# Output of a DFT surrogate for known or invented materials (not simulated directly)

AlCd2GaSb2Te2 in P21
functional: ML-DFT (r2SCAN)
electron effective mass m*: 0.086 m₀

(100) C9H12O5 surface in P2_1
functional: ML-DFT (r2SCAN)
valence band maximum below the vacuum level: 5.88 eV

YLiCs4Si2Te4Se4 in R-3m
functional: ML-DFT (r2SCAN)
hole mass: 1.30 m₀

InAlNa2Se2S2 in Cmcm
functional: ML-r2SCAN, quasi-harmonic to first order
r²SCAN orientation-averaged coefficient of linear thermal expansion at 300 K: 24.5 ppm/°C

(10-11) Ru3Ni5 surface in P6_3/mcm
functional: ML-DFT (r2SCAN)
work function: 4.74 eV

UCs4Cl7 in C2/m
functional: ML-r2SCAN+U+rVV10
electron effective mass m*: 1.64 m₀

BeCd2O3 in Cmcm, migration of the O interstitial, ion charge: -2, path: the easiest
functional: ML-r2SCAN+U on a learned potential's paths
migration energy ΔE_m: 0.93 eV

W3MnTiO3 in P-3m1
functional: ML-DFT (r2SCAN)
intraband plasma frequency: 3.32 eV